Compound & Theory & Remark & Predicted Tauc gap [eV] \\
\hline
37B2O3–42.5TiO2–20.5Nb2O5 glass (mol%) & ML-r2SCAN with HSE06's shift & a learned potential made the glass; this method failed a lab check & 4.30 \\
65.9SiO2–16.8K2O–14.4HfO2–3B2O3 glass (mol%) & ML-r2SCAN with HSE06's shift & a learned potential made the glass; this method failed a lab check & 6.24 \\
amorphous Hf47Zr39Mg14 oxide & ML-r2SCAN with HSE06's shift & a learned potential made the glass; this method failed a lab check & 5.29 \\
52.6GeO2–17Ta2O5–30.4HfO2 glass (mol%) & ML-r2SCAN with HSE06's shift & a learned potential made the glass; this method failed a lab check & 5.06 \\
Ga38Sb23Te17S22 glass & ML-r2SCAN with HSE06's shift & a learned potential made the glass; this method failed a lab check & 0.76 \\
amorphous Si17Se52Te31 & ML-r2SCAN with HSE06's shift & a learned potential made the glass; this method failed a lab check & 1.07 \\
amorphous Zr42Al36Mg19B3 oxide & ML-r2SCAN with HSE06's shift & a learned potential made the glass; this method failed a lab check & 5.41 \\
amorphous Ge12Ag9S79 & ML-r2SCAN with HSE06's shift & a learned potential made the glass; this method failed a lab check & 1.74 \\
amorphous Hf27Ge25Se48 & ML-r2SCAN with HSE06's shift & a learned potential made the glass; this method failed a lab check & 1.74 \\
Ge49Sb24S27 glass & ML-r2SCAN with HSE06's shift & a learned potential made the glass; this method failed a lab check & 0.37 \\
Al62Se23Te15 glass & ML-r2SCAN with HSE06's shift & a learned potential made the glass; this method failed a lab check & 1.75 \\
amorphous Ga54In38W8 oxide & ML-r2SCAN with HSE06's shift & a learned potential made the glass; this method failed a lab check & 3.22 \\
37.4P2O5–56.1SiO2–6.5Y2O3 glass (mol%) & ML-r2SCAN with HSE06's shift & a learned potential made the glass; this method failed a lab check & 7.19 \\
Si0.42Sr0.39Al0.19O1.01N0.337 glass & ML-r2SCAN with HSE06's shift & a learned potential made the glass; this method failed a lab check & 4.71 \\
La0.61Al0.39O0.965N0.357 glass & ML-r2SCAN with HSE06's shift & a learned potential made the glass; this method failed a lab check & 3.55 \\
amorphous As26P24S50 & ML-r2SCAN with HSE06's shift & a learned potential made the glass; this method failed a lab check & 2.03 \\